# Surrogate-model predictions for possibly hypothetical materials

[ML-r²SCAN+rVV10] amorphous Sb54Pb46 oxide (remark: a learned potential made the glass): E = 41 GPa
[ML-r2SCAN] SiBZnOx glass (Si:B:Zn = 53:27:20) (remark: a learned potential made the glass): static relative permittivity = 4.9
[ML-r²SCAN+rVV10] amorphous Ag56S24Sr20 (remark: a learned potential made the glass): formation energy E_f = -0.5 eV per atom
[ML-r2SCAN] Lu3Nb4O24Ru4Sr5 (space group P1, #1), Vac_{O}^{0}, O-rich limit: defect formation energy = 4.8 eV